# Learned estimates of DFT results for possibly hypothetical materials

[ML-r2SCAN] Nb3Pb on amorphous HfO2 (remark: a learned potential made the glass; this method failed a lab check): effective work function = 4.0 eV
[ML-r2SCAN] crystalline Ru3W/a-HfO2 gate stack, interfacial oxygen 4.5 nm⁻² (remark: a learned potential made the glass; this method failed a lab check): effective work function = 4.7 eV
[ML-r2SCAN] crystalline Nb3Ta/a-Al2O3 gate stack (remark: a learned potential made the glass; this method failed a lab check): effective work function = 4.0 eV
[ML-r2SCAN] Pd on amorphous Al2O3 (remark: a learned potential made the glass; this method failed a lab check): effective work function = 5.1 eV
[ML-r2SCAN] largely disordered W3Ag on amorphous HfO2 (remark: a learned potential made the glass; this method failed a lab check): effective work function = 4.0 eV
[ML-r2SCAN] W3Cd/a-HfO2 gate stack (remark: a learned potential made the glass; this method failed a lab check): effective work function = 3.8 eV
[ML-r2SCAN] Tc3Co on amorphous HfSiO4 (remark: a learned potential made the glass; this method failed a lab check): effective work function = 4.4 eV
[ML-r2SCAN] crystalline Mo3Ta/a-HfO2 gate stack (remark: a learned potential made the glass; this method failed a lab check): effective work function = 3.9 eV